# Machine-learning estimates for materials that may not exist

Rb2BaTa2O7 (I4/mmm), at 300 K / ML-DFT-r2SCAN / isotopically pure lattice thermal conductivity: 5.2 W/(m K)
Lu4SnGe2Se12 (Cm, No. 8) / ML-DFT-r2SCAN / mean lattice thermal conductivity with one isotope of each element at 300 K by the Boltzmann equation in r2SCAN: 1.67 W/(m K)